Surrogate-model predictions

When a pair made of interstitial N and P on a lattice site in cubic diamond (carbon) is calculated with ML-HSE06 (remark: shallow levels aren't counted), the (+/0) defect level below the bottom of the conduction band is 3.77 eV.